# Properties predicted by machine learning for known or invented materials (not simulated directly)

When VGaAl$_{2}$ (I4/mmm, #139) is calculated with ML-DFT (r2SCAN), the θ$_{D}$ is 623 K.

When a substitutional F impurity at the S site in barium sulfide (BaS) (Fm-3m, #225) (at the chemical potential limit most favorable to the defect) is calculated with ML-r2SCAN+rVV10 with HSE06 band edges (remark: further charges may be stable), the ΔE$_{f}$(q = +1) with the Fermi energy at the VBM is -2.26 eV.

When BaAu$_{4}$Sn (F-43m, #216) is calculated with ML-DFT (r2SCAN), the 11 component of the elastic stiffness tensor in Voigt notation is 105 GPa.

We ran ML-hybrid DFT (HSE06) on strontium gallate (SrGa$_{2}$O$_{4}$) (Cmc2$_{1}$, #36) and found that its α$_{e}$ is 9.6 Å³ per formula unit.

We ran ML-r2SCAN+rVV10 on CH$_{5}$N$_{3}$ (P2$_{1}$2$_{1}$2$_{1}$, #19) and found that its estimated direct band gap with SOC is 5.07 eV.

When tetragonal Sr₂ZnGeBi₆ (I422, No. 97) is calculated with ML-r2SCAN+rVV10, the reflectance at a wavelength of 633 nm is 65.6 %.

When Mg2Fe4OsPd16Ru8 (C2/m) is calculated with ML-DFT (r2SCAN), the S-wave velocity V$_{S}$ is 2.73 km/s.

When Pt$_{2}$ZnAl (I4/mmm, #139) is calculated with ML-DFT (r2SCAN), the interband contribution to ε$_{2}$ at 0.75 eV is 12.3.